Surrogate-model predictions

monoclinic ZrO2, Ba_Zr-Ge_Zr pair; ML-HSE06; binding energy (positive if they attract) (Fermi level at the host's own trapped hole's level) 0.84 eV
MgO (Fm-3m), complex of one As atom in place of a host Mg atom and Cl substituting for O at nearest-neighbour separation; ML-estimated HSE06; binding energy (positive if they attract) (As_Mg(-1) + Cl_O(+1) + 2 e⁻ → As_Mg–Cl_O(-2)) 1.79 eV
rutile GeO2 (P42/mnm), first-neighbour pair formed by the Nb-on-Ge substitution and one Se atom in place of a host O atom; ML-estimated HSE06; pair binding energy (Nb_Ge(+1) + Se_O(+1) → Nb_Ge–Se_O(+2)) -0.35 eV
germanium, nearest-neighbor pair of Si substituting for Ge and F substituting for Ge; ML-HSE06; neutral-state association energy 0.44 eV
bixbyite In2O3, interstitial C atom and S on the O sublattice side by side; ML-HSE06; charge-conserving binding energy for S_O(0) + C_i(0) → S_O–C_i(0) 0.38 eV
molybdenite (MoS2) (P63/mmc), nitrogen substituting for sulfur next to scandium on the molybdenum site; ML-HSE06; binding energy for all-neutral constituents 0.59 eV
monoclinic HfO2, Al on Hf's site next to interstitial N; surrogate HSE06; fixed-charge binding energy for Al_Hf(-1) + N_i(-3) → Al_Hf–N_i(-4) -0.15 eV
wurtzite ZnO (P63mc), substitutional Ti on the Zn site next to one Hf atom in place of a host Zn atom; ML-HSE06; charge-neutral pair binding energy -0.85 eV
4H-SiC, nearest-neighbor pair of W replacing a C atom and In substituting for C; estimated HSE06; binding energy (positive if they attract) (In_C(-1) + W_C(+1) → In_C–W_C(0)) 0.75 eV
silicon, 1NN complex of Sb at a site normally held by Si with O at a site normally held by Si; estimated HSE06; neutral-state association energy 1.58 eV
θ-Al2O3, Ba_Al-Cu_Al pair; ML-predicted HSE06; binding energy (attraction positive) for Ba_Al(0) + Cu_Al(0) → Ba_Al–Cu_Al(0) 1.01 eV
hafnon, HfSiO4, Y at a Si site beside a P_Si substitution; ML-HSE06; binding energy of the 0 complex 0.47 eV
wurtzite GaN (P63mc), interstitial Cu and Cd substituting for Ga side by side; surrogate HSE06; reaction energy gain for Cd_Ga(-1) + Cu_i(+2) → Cd_Ga–Cu_i(+1) 1.32 eV
ZB GaAs, K substituting for Ga immediately neighbouring the Ca-on-Ga substitution; ML-HSE06; energy released by the reaction Ca_Ga(-1) + K_Ga(0) + h⁺ → Ca_Ga–K_Ga(0) 0.47 eV
wurtzite AlN (P63mc), S in place of one N atom beside La replacing an Al atom; ML-estimated HSE06; binding energy (positive if they attract) (Fermi level at the conduction band's bottom) 0.23 eV
β-Ga2O3, Br_O substitution next to a Zn_Ga substitution; ML-HSE06; binding energy for Br_O(+1) + Zn_Ga(0) → Br_O–Zn_Ga(+1) 0.54 eV